| compound | symmetry | case | theory | remark | result |
|---|---|---|---|---|---|
| Cd2SeS | P-4m2 | Ag on Cd's site, in the growth that favours it most | ML-r2SCAN+rVV10 with HSE06 band edges | further charges may be stable | formation energy with Fermi level in mid gap 0.73 eV |
| rhombohedral Sr₇Hf(BO₃)₆ | R3̄ | rhodium incorporated on the hafnium sublattice (Rh_Hf), under the most favorable growth conditions for the defect | ML-r2SCAN with HSE06 band edges | further charges may be stable | formation energy with Fermi level in mid gap -0.39 eV |
| tetragonal BeMgSn₂As₄ | I4̄ | arsenic vacancy (V_As), under the most favorable growth conditions for the defect | ML-r2SCAN+rVV10 with HSE06 band edges | further charges may be stable | formation energy with Fermi level in mid gap 1.55 eV |
| MgCd3Te4 | P-43m | Li on Cd's site, in the growth that favours it most | ML-r2SCAN+rVV10 with HSE06 band edges | further charges may be stable | formation energy with Fermi level in mid gap 0.23 eV |
| Y3GaS6 | Cmc21 | Mg on Ga's site, in the growth that favours it most | ML-r2SCAN with HSE06 band edges | further charges may be stable | formation energy with Fermi level in mid gap 0.25 eV |
| monoclinic zinc metaphosphate | C2/c | chlorine incorporated on the oxygen sublattice (Cl_O), under the most favorable growth conditions for the defect | ML-r2SCAN with HSE06 band edges | further charges may be stable | formation energy with Fermi level in mid gap 1.61 eV |
| Ca3GeO | Pm-3m | As on Ge's site, in the growth that favours it most | ML-r2SCAN with HSE06 band edges | further charges may be stable | formation energy with Fermi level in mid gap 0.32 eV |
| monoclinic zinc diphosphide | P2₁/c | carbon incorporated on the phosphorus sublattice (C_P) | an ML model of the study of a defect (r2SCAN, against HSE06's band edges) | further charges may be stable | defect's formation energy in mid-gap, under the growth that favours it 1.82 eV |
| Ca3Ga4O9 | Cmm2 | interstitial Li | an ML model of the study of a defect (r2SCAN, against HSE06's band edges) | further charges may be stable | defect's formation energy in mid-gap, under the growth that favours it -0.72 eV |
| rhombohedral ScSiSe₃ | R3̄ | nitrogen incorporated on the selenium sublattice (N_Se), under the most favorable growth conditions for the defect | ML-r2SCAN+rVV10 with HSE06 band edges | further charges may be stable | formation energy with Fermi level in mid gap 2.50 eV |
| triclinic CuMg₄Zn₁₂Be₂AlTe₂₀ | P1 | lithium incorporated on the zinc sublattice (Li_Zn) | an ML model of the study of a defect (r2SCAN, against HSE06's band edges) | further charges may be stable | defect's formation energy in mid-gap, under the growth that favours it -0.26 eV |
| orthorhombic Ca₂PaPuO₈ | Cmmm | calcium vacancy (V_Ca), under the most favorable growth conditions for the defect | ML-r2SCAN with HSE06 band edges | further charges may be stable | formation energy with Fermi level in mid gap 3.00 eV |